{"formula": "Li2Se3SiSrTe", "sg": "P1", "xc": "ML-hybrid DFT (HSE06)", "electronic dielectric constant": 5.23}
{"formula": "Pmn21 AgCd2GaS4(100) on Pbam Ca2SnO4(101)", "xc": "ML-r2SCAN+rVV10", "remark": "this method failed a lab check", "interface separation energy [J m⁻²]": 1.01}
{"formula": "La2O19TbTi8", "sg": "P2_1/c", "xc": "ML-r2SCAN+U", "bulk modulus B [GPa]": 157}
{"formula": "Ba3Cl10Sr2", "sg": "I4_1/acd", "xc": "ML-hybrid DFT (HSE06)", "predicted bandgap [eV]": 6.63}
{"formula": "BiO2Rb (110) surface", "sg": "Pbcm", "case": "from the bulk band edges", "xc": "ML-hybrid DFT (HSE06)", "E_vac − E_VBM [eV]": 4.68}
{"formula": "Sr15SnO16", "sg": "Cm", "xc": "ML-HSE06+D3", "formation enthalpy [eV atom⁻¹]": -2.75}
{"formula": "N2RaTi", "sg": "R-3m", "xc": "ML-hybrid DFT (HSE06)", "predicted bandgap [eV]": 0.81}
{"formula": "Mn6Ti5V", "sg": "Immm", "xc": "ML-DFT (r2SCAN)", "plasma frequency [eV]": 4.59}
{"formula": "amorphous Te58Ta25Sr17 oxide", "xc": "ML-DFT (r2SCAN)", "remark": "a learned potential made the glass", "predicted Eg including tail states [eV]": 2.76}
{"formula": "CdLi4N8U3", "sg": "R-3m", "xc": "ML-DFT (r2SCAN)", "hole effective mass mp* [m_0]": 1.39}
{"formula": "Al4Au3La2Mg", "sg": "P-4m2", "xc": "ML-DFT (r2SCAN)", "plasma frequency [eV]": 4.59}
{"formula": "CeNaS3Tl", "sg": "P2_1/m", "xc": "ML-hybrid DFT (HSE06)", "predicted bandgap [eV]": 1.42}
{"formula": "Cd9Cu6Mg3Mn2S20", "sg": "Pna2_1", "xc": "ML-HSE06 with spin-orbit coupling where it matters, averaged at 300 K, over all directions", "average hole effective mass (HSE06) [m_0]": 1.92}
{"formula": "NbV2O6", "sg": "P1", "xc": "ML-r2SCAN+U and HSE06", "static dielectric constant κ": 18.3}
{"formula": "a-Ge0.37As0.28S0.27Te0.08", "xc": "ML-r2SCAN+D3", "remark": "a learned potential made the glass", "formation energy [eV atom⁻¹]": -0.03}
{"formula": "BaTiO3/Ba0.5Pb0.5TiO3 heterostructure on KNbO3(001)", "xc": "an ML model of a dielectric-dependent hybrid with spin–orbit coupling", "remark": "this method failed a lab check", "barrier height for holes going from the first layer to the second layer [eV]": -0.59}
{"formula": "Ag2Bi3KO6", "sg": "Pmc2_1", "xc": "ML-DFT (r2SCAN)", "modulus of rigidity [GPa]": 17.0}
{"formula": "Al6InPd5Sc5 (11-22) surface", "sg": "P6_3/mcm", "xc": "ML-DFT (r2SCAN)", "surface formation energy [J m⁻²]": 1.48}
{"formula": "bilayer Ta2AgS4", "xc": "ML-r2SCAN+rVV10", "remark": "this method failed a lab check", "separation work [J m⁻²]": 0.404}
{"formula": "C6H4KN3O3S", "sg": "P2_12_12_1", "xc": "ML-r2SCAN+rVV10", "effective mass of electrons [m_0]": 9.7}
{"formula": "a-Se0.61As0.39", "xc": "an ML model of a learned potential", "density [g/cm3]": 4.23}
{"formula": "LaZn5 on top of SiGe (110)", "xc": "ML-r2SCAN with HSE06 band edges", "remark": "this method failed a lab check", "ΦBn [eV]": 0.64}
{"formula": "C4CeO4Pt (212) surface", "sg": "P4/mnc", "xc": "ML-DFT (r2SCAN)", "surface formation energy [J m⁻²]": 0.38}
{"formula": "AcGa14La7Zr6", "sg": "R-3", "xc": "ML-DFT (r2SCAN)", "predicted bandgap [eV]": 0.00}
{"formula": "GeIn2S3Si", "sg": "C2/m", "xc": "ML-hybrid DFT (HSE06)", "predicted bandgap [eV]": 1.31}
{"formula": "ML BiOCl supported on TiTe2", "xc": "ML-r2SCAN+rVV10 with HSE06 band edges", "remark": "this method failed a lab check", "ΦBn [eV]": 0.31}
{"formula": "NbTi2Co3", "sg": "C2/m", "xc": "ML-DFT (r2SCAN)", "plasma frequency [eV]": 2.85}
{"formula": "amorphous ZrO2–Zr interface", "xc": "ML-DFT (r2SCAN)", "remark": "a learned potential made the glass; this method failed a lab check", "EWF [eV]": 3.69}
{"formula": "a-Al0.93P0.07O1.57", "xc": "ML-DFT (r2SCAN)", "remark": "a learned potential made the glass", "static relative permittivity": 8.0}
{"formula": "Ge2O9Pb3Zr", "sg": "P-1", "xc": "ML-r2SCAN+U", "modulus of rigidity [GPa]": 34.2}
{"formula": "GaN with an amorphous Nb2Si2O9 overlayer", "xc": "ML-r2SCAN with hybrid band edges", "remark": "a learned potential made the glass; this method failed a lab check", "conduction-band offset ΔEc (barrier for electrons) [eV]": 1.37}
{"formula": "CdS3Ti", "sg": "P1", "case": "Cl at the S position, in the growth that favours it most", "xc": "ML-r2SCAN with HSE06 band edges", "remark": "further charges may be stable", "defect formation energy E^f for a mid-gap Fermi level [eV]": -0.11}